# Approximate values from a learned model for materials that may not exist

We ran ML-r²SCAN+rVV10 with HSE06 band edges on the fluorite-type CeO₂(111)–Fe(110) interface and found that its n-type barrier height is 0.72 eV.
We ran ML-DFT (r2SCAN) on the (111) surface of CaSc2Si2 (P21/c) and found that its O adsorption energy (r2SCAN) is -3.06 eV.
When AgLa₂Ru (P2/m) is calculated with ML-DFT (PBEsol), the resistivity ρ at 300 K is 43.7 micro-ohm cm.
When the β-Al₁.₂₅In₀.₂₅Ga₀.₅O₃/β-AlIn₀.₅Ga₀.₅O₃ interface, strained to β-Al₀.₂₅Ga₁.₇₅O₃ (010) is calculated with an ML model of a dielectric-dependent hybrid with spin–orbit coupling (remark: this method failed a lab check), the CBO (β-AlIn₀.₅Ga₀.₅O₃ − β-Al₁.₂₅In₀.₂₅Ga₀.₅O₃) is -0.75 eV.
When the (100) surface plane of LaZr₃ (Pm3̄m) is calculated with an ML model of the study of adsorption in HSE06+D4 (starting from r²SCAN's structures), the adsorption energy of hydrogen from HSE06 with the D4 dispersion correction is -1.04 eV.
When GaK₅Se₈ (I4̄) is calculated with ML-r²SCAN+rVV10 (remark: without LO-TO splitting), the highest phonon wavenumber at q = 0 (without LO–TO splitting) is 262 cm-1.
When InK₅O₄ (Pmmn) is calculated with ML-DFT (r2SCAN), the m_h is 11.8 m_e.
When MgMnO₂ (Fd3̄m) is calculated with ML-r²SCAN+U, the enthalpy of formation is -2.49 eV/atom.
We ran ML-DFT (r2SCAN) on a neutral sulfur monovacancy (VS) in S₆Sb₂Si (Fdd2) (S-rich conditions) and found that its formation energy is 0.92 eV.
We ran ML-r²SCAN+D3 on amorphous Sb21Ge29Si11Se39 (remark: a learned potential made the glass) and found that its formation energy per atom is -0.09 eV/atom.
We ran ML-r²SCAN+rVV10 with HSE06 band edges on RbHoSe₂(101̄4) covered by Cu₃Sn(001), coincidence cell 2 (remark: this method failed a lab check; 4f levels left out) and found that its n-type barrier height is 1.12 eV.
When BaSnO₃(100) covered by B(101̄1) is calculated with ML-r²SCAN+rVV10 with HSE06 band edges, the VBO (B − BaSnO₃) is 2.96 eV.